Machine-learning estimates:

We ran ML-HSE on the (010) surface of CdMn2Te3 in Cc (from the bulk band edges) and found that its VBM depth below vacuum is 6.1 eV.

When the (010) face of Cl7Nb3O5Rb2 in C2/c, monoclinic (from the bulk band edges) is calculated with ML-r²SCAN, the VBM depth below vacuum is 7.2 eV.

When the (100) face of F4FrHg in C2/c, monoclinic (from the bulk band edges) is calculated with ML-HSE, the VBM depth below vacuum is 8.0 eV.

When the (10-1) face of Al5O20P3V2 in P-1, triclinic (from the bulk band edges) is calculated with ML-r²SCAN, the VBM depth below vacuum is 8.0 eV.

We ran ML-r2SCAN+U on the (301) face of O6SnTi2 in Imma, orthorhombic (from the bulk band edges) and found that its VBM depth below vacuum is 7.7 eV.

When the (01-2) face of LuMg3O9Ti2 in P1, triclinic (from the bulk band edges) is calculated with ML-HSE, the VBM depth below vacuum is 7.5 eV.

When the (110) face of B2MgO4 in Fd-3m, cubic (from the bulk band edges) is calculated with ML-HSE, the VBM depth below vacuum is 8.4 eV.

When the (110) surface of RbNbB2O6 in Pmn21 (from the bulk band edges) is calculated with ML-HSE, the VBM depth below vacuum is 7.2 eV.

When the (102) face of Ga2GeSe in I-42d, tetragonal (from the bulk band edges) is calculated with ML-HSE, the VBM depth below vacuum is 5.2 eV.

When the (01-12) surface of Sc2OS in R3m (from the bulk band edges) is calculated with ML-r2SCAN+U, the VBM depth below vacuum is 3.4 eV.

We ran ML-HSE on the (010) face of AgGaSe3Zn in Cm, monoclinic (from the bulk band edges) and found that its VBM depth below vacuum is 5.6 eV.

When the (001) face of CaO27S3Sr2W6 in P2_1/c, monoclinic (from the bulk band edges) is calculated with ML-r²SCAN, the VBM depth below vacuum is 7.5 eV.